Approximate values: calculated results with some random noise added.

According to approximate r2SCAN+rVV10 with HSE06 band edges, the electron barrier height for Ir (111) on fluorite-type PbF2 (110) equals about 2.66 eV.
Using approximate DFT-r2SCAN, we find that the migration barrier ΔEm in all three dimensions (upper limit) for Hf_i migration in ZnO (+4 charge state) is 2.0 eV.
Within approximate DFT-HSE06, the (−1/−2) double acceptor level below the conduction band for C on N's site next to Zn on Ga's site in wurtzite GaN (P63mc) comes to 1.26 eV.
Within approximate r2SCAN (Ansatz), the ΔE_seg per defect for Σ9(221) Co with S_i at GB site 1 comes to -1.0 eV.
As for B migration by the vacancy mechanism in NiSi (Pnma, orthorhombic, on Si's site, paired with a vacancy of Si), the highest transition-state energy among solute hops with approximate DFT-r2SCAN comes out at about 0.44 eV.
Next is the GaS/SnSb2Te4 vdW heterojunction, where approximate r2SCAN+rVV10 with HSE06 band edges puts the conduction band offset of GaS with respect to SnSb2Te4 at 0.5 eV.
Checked the approximate HSE06 with spin–orbit coupling change in n-type Schottky barrier height for the antimony dopant replacing silicon at site 1 of atomic plane 1 (coordinated by 4 Si) at the interface between silicon and amorphous Ni0.50Si0.50, sample 3 and got -0.38 eV.
The approximate dielectric-dependent hybrid with spin–orbit coupling functional places the valence band offset of CaZrO3 with respect to KTaO3 for CaZrO3/KTaO3 on NdScO3(001) at about -0.20 eV.
Note on the boron dopant replacing silicon at site 1 of atomic plane 3 (coordinated by 4 Si) at the interface between silicon and amorphous Co0.50Si0.50, sample 3: segregation energy relative to the bulk with approximate r2SCAN (VASP, relaxed, k points: 4) is about -0.07 eV.
For a crystalline MoTiN2 electrode on amorphous HfO2, interfacial oxygen 4.5 nm⁻² (remark: a learned potential made the glass), approximate DFT-r2SCAN gives the unrelaxed work of adhesion as 4.21 J/m2.
For the (+1/0) donor level above the valence band for oxygen on the nitrogen site next to carbon on the nitrogen site in cubic BN (F-43m), the approximate DFT-HSE06 value is about 0.5 eV.
The E_bind for Al_Si (q = -1) + F_C (q = +3) → (Al_Si–F_C) (q = +2) (positive if bound) obtained with approximate DFT-HSE06 for Al on Si's site next to F on C's site in 4H-SiC (P63mc) is about 2.5 eV.
We report the approximate DFT-HSE06 E_bind for O_N (q = +1) + H_i (q = +1) → (O_N–H_i) (q = +2) (positive if bound) for interstitial hydrogen next to oxygen on the nitrogen site in beta-Si3N4 (P6_3/m) as about -1.19 eV.
Result for Li solute in Ru at 700 K, approximate DFT-r2SCAN level, E_seg at the most stable site: -1.01 eV.
